CuCoCr2Te6 (R3m) | ML-r2SCAN+rVV10 | ΔH<sub>f</sub> -0.26 eV per atom
Ag<sub>3</sub>Au<sub>2</sub>Ga<sub>8</sub> (Cmmm) | ML-r²SCAN | ΔH<sub>f</sub> -0.02 eV per atom
GdCuZn2 (Cmcm) | ML-r2SCAN+rVV10 | ΔH<sub>f</sub> -0.32 eV per atom
Mg2Ti(CN2)N2 (R3m) | ML-r2SCAN+rVV10 | ΔH<sub>f</sub> -1.08 eV per atom